Calculated results with some random noise added

{"formula": "HZO (HfZrO4)", "sg": "Pc", "case": "La(Zr)-Y(Zr) pair, alloy with ordered site occupancy", "xc": "approximate HSE", "pairing energy for (La(Zr)–Y(Zr))^{0} from La(Zr)^{0} + Y(Zr)^{0} (positive means attraction) [eV]": 0.82}
{"formula": "4H-silicon carbide", "case": "Ga(Si)-F(i) pair", "xc": "approximate HSE", "pairing energy for (Ga(Si)–F(i))^{0} from Ga(Si)^{-1} + F(i)^{+1} (positive means attraction) [eV]": 0.14}
{"formula": "wurtzite gallium nitride", "sg": "P6_3mc", "case": "Ca(Ga)-H(i) pair", "xc": "approximate HSE", "pairing energy for (Ca(Ga)–H(i))^{0} from Ca(Ga)^{-1} + H(i)^{+1} (positive means attraction) [eV]": 1.82}
{"formula": "hexagonal boron nitride", "case": "O(N)-H(i) pair", "xc": "approximate HSE", "pairing energy for (O(N)–H(i))^{0} from O(N)^{+1} + H(i)^{-1} (positive means attraction) [eV]": 2.22}
{"formula": "zinc telluride (ZnTe)", "sg": "F-43m", "case": "Cl(Te)-N(Te) pair", "xc": "approximate HSE", "pairing energy for p-type limit, EF = Ev (positive means attraction) [eV]": 0.24}
{"formula": "theta-alumina", "sg": "C2/m", "case": "v(O)-H(i) pair", "xc": "approximate HSE", "remark": "the atom fills the vacancy", "pairing energy for (v(O)–H(i))^{+1} from v(O)^{0} + H(i)^{+1} (positive means attraction) [eV]": 2}
{"formula": "silicon-I", "case": "Ga(Si)-N(Si) pair", "xc": "approximate HSE", "pairing energy for EF = Ev + Eg/2 (positive means attraction) [eV]": 1.51}
{"formula": "wurtzite aluminum nitride", "sg": "P6_3mc", "case": "Hf(Al)-v(N) pair", "xc": "approximate HSE", "pairing energy for (Hf(Al)–v(N))^{-2} from Hf(Al)^{0} + v(N)^{-2} (positive means attraction) [eV]": 3.69}
{"formula": "monoclinic hafnium oxide", "case": "N(O)-v(O) pair", "xc": "approximate HSE", "pairing energy for (N(O)–v(O))^{-1} from N(O)^{-1} + v(O)^{0} (positive means attraction) [eV]": 0.41}
{"formula": "β-gallium oxide", "case": "C(O)-Li(i) pair", "xc": "approximate HSE", "remark": "the host may rearrange around C_O–Li_i(+3); the host may rearrange around C_O(+2)", "pairing energy for (C(O)–Li(i))^{+3} from C(O)^{+2} + Li(i)^{+1} (positive means attraction) [eV]": -0.52}
{"formula": "monoclinic zirconia", "case": "Cl(O)-Y(Zr) pair", "xc": "approximate HSE", "pairing energy for neutral pair from neutral constituents (positive means attraction) [eV]": 4.93}
{"formula": "IGZO (InGaZnO4)", "sg": "P2/m", "case": "W(In)-v(Ga) pair, alloy with ordered site occupancy", "xc": "approximate HSE", "remark": "W_In–v_Ga(0) can rearrange into a lower defect; W_In–v_Ga can rearrange into a lower defect; W_In(+3) may not be converged; v_Ga can rearrange into a lower defect", "pairing energy for (W(In)–v(Ga))^{0} from W(In)^{+3} + v(Ga)^{-3} (positive means attraction) [eV]": 3.07}
{"formula": "cubic BAs", "sg": "F-43m", "case": "vacancy of B next to interstitial H", "xc": "approximate HSE", "pairing energy for (v(B)–H(i))^{0} from v(B)^{0} + H(i)^{0} (positive means attraction) [eV]": 2.79}
{"formula": "diamond-cubic germanium", "case": "Bi(Ge)-P(Ge) pair", "xc": "approximate HSE", "pairing energy for neutral pair from neutral constituents (positive means attraction) [eV]": 0.31}
{"formula": "bixbyite In2O3", "sg": "Ia-3", "case": "Al on In's site next to Ge on In's site", "xc": "approximate HSE", "pairing energy for n-type limit, EF = Ec (positive means attraction) [eV]": -0.11}
{"formula": "wurtzite zinc oxide", "case": "S(O)-v(Zn) pair", "xc": "approximate HSE", "remark": "S_O–v_Zn can rearrange into a lower defect", "pairing energy for (S(O)–v(Zn))^{0} from S(O)^{0} + v(Zn)^{0} (positive means attraction) [eV]": 1.78}
{"formula": "low quartz (silica)", "case": "C(O)-N(O) pair", "xc": "approximate HSE", "pairing energy for (C(O)–N(O))^{+1} from C(O)^{+1} + N(O)^{0} (positive means attraction) [eV]": 4.52}
{"formula": "beta-silicon nitride", "case": "C(Si)-v(N) pair", "xc": "approximate HSE", "remark": "C_Si–v_N can rearrange into a lower defect", "pairing energy for (C(Si)–v(N))^{0} from C(Si)^{0} + v(N)^{0} (positive means attraction) [eV]": 2.88}